Surrogate-model predictions

At the ML-predicted r²SCAN+rVV10 level, SiC(100) (F-43m)/hexagonal SrAgP(10-14) shows a work of separation W_sep of 2.91 J/m2.

According to ML-predicted r²SCAN+rVV10, P-62m TaN(11-20) on P63/mmc WS2(0001) (remark: this method failed a lab check: work of separation) has a work of separation W_sep of 0.29 J/m2.

At the ML-predicted r²SCAN+rVV10 level, CoAl(110) on Re-ended ReB2(0001) (rhenium diboride structure) (remark: this method has passed no lab check, and failed one on pairs that react) shows a work of separation W_sep of 4.8 J/m2.

At the ML-predicted r²SCAN+rVV10 level, monoclinic V2Se9(110)/ilmenite-type CaSnO3(01-12) shows a work of separation W_sep of 0.83 J/m2.

At the ML-predicted r²SCAN+rVV10 level, rhombohedral Ni3Se2(10-11)/rhombohedral Ba3As2O8(0001) (remark: this method failed a lab check: work of separation) shows a work of separation W_sep of 0.32 J/m2.

At the ML-predicted r²SCAN+rVV10 level, P4/mmm MnIr(112) on P63/mmc Be(0001) shows a work of separation W_sep of 3.8 J/m2.

According to ML-predicted r²SCAN+rVV10, orthorhombic NiSi(001)/rhombohedral Y2C(0001) has a work of separation W_sep of 2.92 J/m2.

According to ML-predicted r²SCAN+rVV10, B2 SmRh(110)/orthorhombic SrHfO3(010) (remark: this method failed a lab check: work of separation) has a work of separation W_sep of 2.09 J/m2.

At the ML-predicted r²SCAN+rVV10 level, tetragonal Ba2PbO4(110)/TiO2(110) (P4_2/mnm) shows a work of separation W_sep of 1.62 J/m2.

At the ML-predicted r²SCAN+rVV10 level, cubic BaMoO3(111)/rhombohedral LiCoO2(0001) (remark: this method failed a lab check: work of separation) shows a work of separation W_sep of 2.5 J/m2.

According to ML-predicted r²SCAN+rVV10, P-3m1 PdTe2(0001) on I41/a SrWO4(101) (remark: this method failed a lab check: work of separation) has a work of separation W_sep of 0.32 J/m2.

According to ML-predicted r²SCAN+rVV10, rhombohedral Ni3S2(01-12)/orthorhombic Ir2Si(100) has a work of separation W_sep of 3.36 J/m2.

According to ML-predicted r²SCAN+rVV10, cubic C(100)/TiO2(112) (I4_1/amd) has a work of separation W_sep of 2.85 J/m2.

According to ML-predicted r²SCAN+rVV10, hexagonal Ti2AlC(0001)/4H SiC(10-10) (remark: this method failed a lab check: work of separation) has a work of separation W_sep of 4.63 J/m2.

At the ML-predicted r²SCAN+rVV10 level, cubic NdB6(111)/cubic LiCl(100) (remark: this method failed a lab check: work of separation) shows a work of separation W_sep of 0.36 J/m2.

At the ML-predicted r²SCAN+rVV10 level, Pmn21 Te2SO7(110) on P-1 Mg2V2O7(001) shows a work of separation W_sep of 0.68 J/m2.

At the ML-predicted r²SCAN+rVV10 level, I4/mcm Mo2B(001) on Fd-3m MgAl2O4(100) (remark: this method failed a lab check: work of separation) shows a work of separation W_sep of 2.7 J/m2.

According to ML-predicted r²SCAN+rVV10, Fe(110) on CoSi2(111) (fluorite structure) (remark: this method has passed no lab check, and failed one on pairs that react) has a work of separation W_sep of 3.84 J/m2.

At the ML-predicted r²SCAN+rVV10 level, face-centered cubic Rh(110)/orthorhombic SrZrO3(010) (remark: this method failed a lab check: work of separation) shows a work of separation W_sep of 1.75 J/m2.

According to ML-predicted r²SCAN+rVV10, cubic Pd3Sn(111)/hexagonal NbAu2(10-10) has a work of separation W_sep of 4.11 J/m2.

According to ML-predicted r²SCAN+rVV10, face-centered cubic Pb(100)/trigonal CaMg2N2(10-11) (remark: this method failed a lab check: work of separation) has a work of separation W_sep of 0.7 J/m2.

At the ML-predicted r²SCAN+rVV10 level, α-V3S(110)/cubic ScPdSb(110) (remark: this method failed a lab check: work of separation) shows a work of separation W_sep of 2.17 J/m2.

According to ML-predicted r²SCAN+rVV10, orthorhombic Ag3PS4(010)/hexagonal ZnS(10-10) has a work of separation W_sep of 0.51 J/m2.

At the ML-predicted r²SCAN+rVV10 level, bcc Cr(100)/Cu3Au-type VIr3(100) shows a work of separation W_sep of 4.81 J/m2.

At the ML-predicted r²SCAN+rVV10 level, P213 CoSi(111) on R-3m MoB2(10-14) shows a work of separation W_sep of 3.81 J/m2.

According to ML-predicted r²SCAN+rVV10, hexagonal YB2(10-11)/cubic ScPd3(111) has a work of separation W_sep of 3.06 J/m2.

At the ML-predicted r²SCAN+rVV10 level, hexagonal Ti2GaC(0001)/rhombohedral RbDyO2(0001) (remark: this method failed a lab check: work of separation) shows a work of separation W_sep of 0.41 J/m2.

At the ML-predicted r²SCAN+rVV10 level, P-3m1 Ag2F(01-11) on P-3m1 ZrS2(0001) (remark: this method failed a lab check: work of separation) shows a work of separation W_sep of 0.78 J/m2.

At the ML-predicted r²SCAN+rVV10 level, I4/mcm Pt3Ge(101) on I-42d CuAlSe2(103) (remark: this method failed a lab check: work of separation) shows a work of separation W_sep of 1.61 J/m2.

According to ML-predicted r²SCAN+rVV10, cubic YIr2(100)/hexagonal NbN(10-11) has a work of separation W_sep of 3.64 J/m2.

According to ML-predicted r²SCAN+rVV10, orthorhombic Nb2C(100)/monoclinic TiS3(10-1) (remark: this method failed a lab check: work of separation) has a work of separation W_sep of 3.05 J/m2.

At the ML-predicted r²SCAN+rVV10 level, W(110) on CaTiO3(001) (remark: this method failed a lab check: a work of adhesion's change between two substrates) shows a work of separation W_sep of 1.9 J/m2.